compound & theory & remark & result \\
\hline
Ba0.5Ca0.5Zr0.75Ge0.25O3/BiScO3 on NdGaO3(001) & an ML model of a dielectric-dependent hybrid + SOC & this method failed a lab check & valence band offset E_v(Ba0.5Ca0.5Zr0.75Ge0.25O3) − E_v(BiScO3) -1.49 eV \\
β-Ga1.5Al0.5O3/β-Al1.25In0.5Ga0.25O3 heterojunction, pseudomorphic on β-Al1.25In0.25Ga0.5O3(010) & an ML model of a dielectric-dependent hybrid + SOC & this method failed a lab check & valence band offset E_v(β-Al0.5Ga1.5O3) − E_v(β-Al1.25In0.5Ga0.25O3) 0.19 eV \\
SrZrO3/SrSnO3 heterojunction, pseudomorphic on SrTiO3(001) & an ML model of a dielectric-dependent hybrid + SOC & this method failed a lab check & valence band offset E_v(SrZrO3) − E_v(SrSnO3) 0.31 eV \\
β-Ga0.75Al1.25O3/β-Al0.75In0.5Ga0.75O3 heterojunction, pseudomorphic on β-Al0.5Ga1.5O3(001) & an ML model of a dielectric-dependent hybrid + SOC & this method failed a lab check & valence band offset E_v(β-Al1.25Ga0.75O3) − E_v(β-Al0.75In0.5Ga0.75O3) -0.40 eV \\
β-Al0.75In0.25GaO3/β-Al1.25Ga0.75O3 on β-Al1.5Ga0.5O3(−201) & an ML model of a dielectric-dependent hybrid + SOC & this method failed a lab check & valence band offset E_v(β-Al0.75In0.25GaO3) − E_v(β-Al1.25Ga0.75O3) 0.44 eV \\
β-Al0.5In0.25Ga1.25O3/β-AlGaO3 on β-Al0.25Ga1.75O3(−201) & an ML model of a dielectric-dependent hybrid + SOC & this method failed a lab check & valence band offset E_v(β-Al0.5In0.25Ga1.25O3) − E_v(β-AlGaO3) 0.36 eV \\
β-Ga1.75In0.25O3/β-Al1.25In0.25Ga0.5O3 heterojunction, pseudomorphic on β-Ga2O3(010) & an ML model of a dielectric-dependent hybrid + SOC & this method failed a lab check & valence band offset E_v(β-In0.25Ga1.75O3) − E_v(β-Al1.25In0.25Ga0.5O3) 0.10 eV \\
β-In0.5Ga1.5O3/β-Al1.5Ga0.5O3 on β-Al1.25In0.5Ga0.25O3(010) & an ML model of a dielectric-dependent hybrid + SOC & this method failed a lab check & valence band offset E_v(β-In0.5Ga1.5O3) − E_v(β-Al1.5Ga0.5O3) 0.18 eV \\
β-Al1.5In0.25Ga0.25O3/β-Al1.25In0.25Ga0.5O3 heterojunction, pseudomorphic on β-Al1.25Ga0.75O3(001) & an ML model of a dielectric-dependent hybrid + SOC & this method failed a lab check & valence band offset E_v(β-Al1.5In0.25Ga0.25O3) − E_v(β-Al1.25In0.25Ga0.5O3) -0.08 eV \\
β-Al1.25In0.25Ga0.5O3/β-AlGa0.5In0.5O3 heterojunction, pseudomorphic on β-Al0.5Ga1.5O3(010) & an ML model of a dielectric-dependent hybrid + SOC & this method failed a lab check & valence band offset E_v(β-Al1.25In0.25Ga0.5O3) − E_v(β-AlIn0.5Ga0.5O3) -0.12 eV \\
BaTi0.25Hf0.75O3/LaGaO3 heterojunction, pseudomorphic on KNbO3(001) & an ML model of a dielectric-dependent hybrid + SOC & this method failed a lab check & valence band offset E_v(BaHf0.75Ti0.25O3) − E_v(LaGaO3) -0.16 eV \\
KSb0.75Nb0.25O3/Pb0.5Sr0.5SnO3 heterojunction, pseudomorphic on BaTiO3(001) & an ML model of a dielectric-dependent hybrid + SOC & this method failed a lab check & valence band offset E_v(KNb0.25Sb0.75O3) − E_v(Sr0.5Pb0.5SnO3) -1.01 eV \\
Ca0.5Sr0.5SnO3/LaGaO3 heterojunction, pseudomorphic on NdScO3(001) & an ML model of a dielectric-dependent hybrid + SOC & this method failed a lab check & valence band offset E_v(Sr0.5Ca0.5SnO3) − E_v(LaGaO3) -0.69 eV \\
NaSbO3/PbSnO3 on LSAT(001) & an ML model of a dielectric-dependent hybrid + SOC & this method failed a lab check & valence band offset E_v(NaSbO3) − E_v(PbSnO3) -1.48 eV \\
KSb0.5Nb0.5O3/Na0.5K0.5SbO3 heterojunction, pseudomorphic on KTaO3(001) & an ML model of a dielectric-dependent hybrid + SOC & this method failed a lab check & valence band offset E_v(KNb0.5Sb0.5O3) − E_v(K0.5Na0.5SbO3) 0.05 eV \\
BaSnO3/Sr0.5Ba0.5HfO3 heterojunction, pseudomorphic on SrZr0.25Sn0.75O3(001) & an ML model of a dielectric-dependent hybrid + SOC & this method failed a lab check & valence band offset E_v(BaSnO3) − E_v(Ba0.5Sr0.5HfO3) -0.17 eV \\